Surrogate-model predictions

{"formula": "I-4 Ti3Ge(101) on P21/c MoO2(10-1)", "xc": "ML-r2SCAN+rVV10", "work of separation (WoS) [J/m2]": 3.82}
{"formula": "hexagonal SrCuAs(0001)/hexagonal MoTe2(0001)", "xc": "ML-r2SCAN+rVV10", "work of separation (WoS) [J/m2]": 0.7}
{"formula": "hexagonal Cd(10-11)/NaCl-type TbTe(100)", "xc": "ML-r2SCAN+rVV10", "work of separation (WoS) [J/m2]": 0.93}
{"formula": "monoclinic ZrSe3(001)/monoclinic BiO2(100)", "xc": "ML-r2SCAN+rVV10", "work of separation (WoS) [J/m2]": 0.24}
{"formula": "monoclinic MoO2(10-1)/B2 YAg(110)", "xc": "ML-r2SCAN+rVV10", "work of separation (WoS) [J/m2]": 2.72}
{"formula": "antifluorite Rh2P(110)/rhombohedral YOF(0001)", "xc": "ML-r2SCAN+rVV10", "remark": "this method failed a lab check: work of separation", "work of separation (WoS) [J/m2]": 0.39}
{"formula": "Fm-3m Cu(110) on Pmmn TaNi3(010)", "xc": "ML-r2SCAN+rVV10", "work of separation (WoS) [J/m2]": 4.09}
{"formula": "Im-3m W(110) on Pmmn Cu3Al(021)", "xc": "ML-r2SCAN+rVV10", "work of separation (WoS) [J/m2]": 4}
{"formula": "Im-3m Nb(100) on Pm-3m MgPd(110)", "xc": "ML-r2SCAN+rVV10", "work of separation (WoS) [J/m2]": 2.94}
{"formula": "Fm-3m K2PtCl6(110) on F-43m SiGe(110)", "xc": "ML-r2SCAN+rVV10", "work of separation (WoS) [J/m2]": 0.77}
{"formula": "hexagonal Nb5N6(0001)/CsCl-type NdHg(111)", "xc": "ML-r2SCAN+rVV10", "work of separation (WoS) [J/m2]": 2.83}
{"formula": "hexagonal TaSi2(10-11)/4H-CdBr2(0001)", "xc": "ML-r2SCAN+rVV10", "remark": "this method failed a lab check: work of separation", "work of separation (WoS) [J/m2]": 0.24}
{"formula": "α-W(111)/α-Al(110)", "xc": "ML-r2SCAN+rVV10", "work of separation (WoS) [J/m2]": 4.67}
{"formula": "P63mc InN(10-10) on P3121 BaZnO2(10-10)", "xc": "ML-r2SCAN+rVV10", "work of separation (WoS) [J/m2]": 1.7}
{"formula": "perovskite LaRhO3(001)/rhombohedral NaYS2(10-14)", "xc": "ML-r2SCAN+rVV10", "work of separation (WoS) [J/m2]": 1.05}
{"formula": "cubic Nb3Sn(100)/fcc Cu(111)", "xc": "ML-r2SCAN+rVV10", "work of separation (WoS) [J/m2]": 3.12}
{"formula": "orthorhombic NiGe(001)/α-MoGe2(101)", "xc": "ML-r2SCAN+rVV10", "work of separation (WoS) [J/m2]": 3.25}
{"formula": "L12 Ni3Si(100)/tetragonal Dy2O2Te(103)", "xc": "ML-r2SCAN+rVV10", "remark": "this method failed a lab check: work of separation", "work of separation (WoS) [J/m2]": 1.95}
{"formula": "tetragonal Co2B(211)/hexagonal ZrB2(11-20)", "xc": "ML-r2SCAN+rVV10", "work of separation (WoS) [J/m2]": 4.14}
{"formula": "cubic Ti2C(100)/B2 TiTc(110)", "xc": "ML-r2SCAN+rVV10", "work of separation (WoS) [J/m2]": 4.1}
{"formula": "MAX-phase Zr2InN(0001)/tetragonal BiOBr(001)", "xc": "ML-r2SCAN+rVV10", "remark": "this method failed a lab check: work of separation", "work of separation (WoS) [J/m2]": 1.12}
{"formula": "TaN(10-10) (P-6m2)/monoclinic CaGa4O7(100)", "xc": "ML-r2SCAN+rVV10", "remark": "this method failed a lab check: work of separation", "work of separation (WoS) [J/m2]": 1.67}
{"formula": "cubic InP(110)/tetragonal ThOS(001)", "xc": "ML-r2SCAN+rVV10", "work of separation (WoS) [J/m2]": 0.65}
{"formula": "hexagonal Zr5Ge3(10-10)/hexagonal Sc5Si3(10-10)", "xc": "ML-r2SCAN+rVV10", "work of separation (WoS) [J/m2]": 4.18}